Note: every value here is a machine-learned estimate of the named method's result; none was calculated or measured. Some random noise has been added.

The ML-r2SCAN meta-GGA value of the relaxed work of separation for the Cu(111)/B-terminated NbB2(0001) stack with 0.62 ML of hydrogen between the layers (remark: not checked against measurements) is 0.83 J m⁻².
The ML-r²SCAN+rVV10 prediction for the relaxed adhesion energy (work per area to split the interface, minimized over which surface keeps the impurity) of Cu3Au(111) bonded to IrO2(110) with 5.0 atoms/nm² of manganese in between (remark: this method has passed no lab check, and failed one on pairs that react) is 2.4 J m⁻².
In this work, the neutral complex binding energy for the palladium-on-Mo substitution paired with one magnesium atom in place of a host Mo atom at nearest-neighbour distance in 1L-MoSe2 at the ML-HSE06 hybrid DFT level is 1.55 eV.
For the Ta(110)/TiAl-terminated Ti3AlN(001) interface with 7.4e14 atoms/cm² of fluorine (remark: this method has passed no lab check, and failed one on pairs that react), the relaxed work of separation at the ML-r²SCAN+rVV10 level of theory is about 1.8 J m⁻².
Our ML-HSE06 hybrid DFT estimate of the association energy (isolated defects minus complex) for neutral pair from neutral constituents for the complex formed by substitutional Te on the O site and Mo in an interstitial position in rutile SnO2 (P42/mnm, tetragonal) is 0.59 eV.
For the interface between Pb(001) and TaSi2(11-21) containing 1.3e15 atoms/cm² of chlorine (remark: this method has passed no lab check, and failed one on pairs that react), the relaxed separation work (lower of the values for leaving the impurity on the film or on the substrate) expected from ML-r²SCAN+rVV10 is 1.05 J m⁻².
Property: bulk-to-interface segregation energy; system: an interface between NbB (relaxed from COD 1511254) and Ge(111) containing substitutional gallium on the Ge site (remark: an idealized interface); ML-r2SCAN meta-GGA value: -0.26 eV.
For the Ru_i defect located at the Si(001)/TiN (rock salt) boundary (remark: an idealized interface), ML-r2SCAN meta-GGA gives the dopant segregation energy as -1.9 eV.
Q: What is the ML-HSE06 hybrid DFT binding energy (positive if they attract) (between neutral defects) for a Zn–Zn defect pair (Zn_{i}–Zn_{Ge}) in zinc-blende Si0.5Ge0.5 (F-43m, an ordered alloy)? A: 2.2 eV.
For the pairing energy (neutral defects, positive = bound) for Co on Ga's site next to Sr on Ga's site in CuAu-I ordered InGaAs2 (P-4m2, an ordered alloy), the ML-HSE06 hybrid DFT value is 0.7 eV.
Question: For indium on the Ge sublattice at the interface that Ge(111) forms with Hf3Si2 (remark: an idealized interface), what is the interface segregation energy in ML-r2SCAN meta-GGA? Answer: -1.1 eV.
According to ML-HSE06 hybrid DFT, the pairing energy for neutral pair from neutral constituents (energy released on pairing) for the (Na_Si–In_Si) defect complex in 3C-carborundum (F-43m) equals 0.3 eV.
